Rough figures, taken from calculations and perturbed at random

Formula & Space group & System & Functional & Remark & Result \\
\hline
wurtzite AlN & - & Si at a site normally held by Al immediately neighbouring Sc on the Al sublattice & approximate HSE06 & - & transition level above valence band (+1/0) 5.76 eV \\
hafnon, HfSiO4 & - & nearest-neighbor pair of N on the O site and B at a Si site & approximate HSE06 & B_Si–N_O(+4) has rearranged away from the named sites & +4/+3 ionization level above the VBM 1.12 eV \\
cubic BN & - & nearest-neighbour configuration of S substituting for N and C occupying one B site & approximate HSE06 & C_B–S_N can rearrange into a lower defect & +2/+1 thermodynamic level (from VBM) 4.21 eV \\
beta-Ga2O3 & C2/m & Zr substituting for Ga beside substitutional Ti on the Ga sublattice & approximate HSE06 & - & E_B (neutral) -0.23 eV \\
sapphire (Al2O3) & - & nearest-neighbor pair of La on the Al site and Hf at an Al site & approximate HSE06 & - & binding energy of the neutral pair 0.75 eV \\
4H-SiC & P63mc & complex of a N atom occupying a C site and substitutional Sc on the Si sublattice & approximate HSE06 & - & binding energy (positive if they attract) (between neutral defects) 4.34 eV \\
polar orthorhombic HfO2 & Pca21 & substitutional Zr on the Hf site and one H atom in an interstitial position on neighbouring sites & approximate HSE06 & - & binding energy (positive if they attract) (Zr_Hf(0) + H_i(+1) → Zr_Hf–H_i(+1)) -0.18 eV \\
wurtzite GaN & P63mc & Mn atom occupying a Ga site paired with a V_Ga vacancy & approximate HSE06 & - & location of ε(+1/0) above the valence band edge 0.6 eV \\
La2O3 & P-3m1 & Fe migration by the vacancy mechanism, hexagonal, on La's site, paired with a vacancy of La, charge -3, unpaired electrons: 5 & approximate r2SCAN & - & migration energy (within the (0 0 1) plane) 1.45 eV \\
C & Fd-3m & Al at a C site next to interstitial H & approximate HSE06 & - & energy released by the reaction Al_C(-1) + H_i(0) → Al_C–H_i(-1) -0.23 eV \\
HfZrO4 & Pc & complex of a Si_Hf substitution and a Ta_Hf substitution, an ordered alloy & approximate HSE06 & some electrons of Si_Hf–Ta_Hf(-4) may be the host's own; Si_Hf–Ta_Hf(-4) may not be converged; some electrons of Si_Hf(-2) may be the host's own; some electrons of Ta_Hf(-4) may be the host's own & binding energy when E_F lies at the conduction band's bottom -0.77 eV \\
monoclinic ZrO2 & P21/c & N on O's site next to N on O's site & approximate HSE06 & N_O–N_O(+6) may not be converged & defect-pair binding energy for N_O(+2) + N_O(+4) → N_O–N_O(+6) 1.98 eV \\
rutile SnO2 & - & nearest-neighbor pair of Zn substituting for Sn and Nb replacing a Sn atom & approximate HSE06 & - & neutral complex dissociation energy 2.61 eV \\
B4 ZnO & - & vacancy on the oxygen site beside magnesium at a zinc site & approximate HSE06 & - & charge-neutral pair binding energy -0.64 eV \\
2H-MoS2 & P63/mmc & carbon substituting for sulfur & approximate HSE06 & - & ε(0/-1) − E_V 0.88 eV \\
diamond cubic Si & Fd-3m & Bi at a site normally held by Si in the first coordination shell of an interstitial N atom & approximate HSE06 & - & binding energy (positive if they attract) (Bi_Si(+1) + N_i(-1) → Bi_Si–N_i(0)) 0.68 eV \\